Estimated by a model fitted to DFT

Task: estimate the estimated r2SCAN+rVV10 result for Pm-3m Fe4N(111) on Pm-3m LaCd(100).
Answer: work of separation 2.89 J/m^2

Q: What does estimated r2SCAN+rVV10 give for monoclinic HgCdO₂(111̄)/cubic SiGe(110)?
A: The work of separation is 2.18 J/m^2.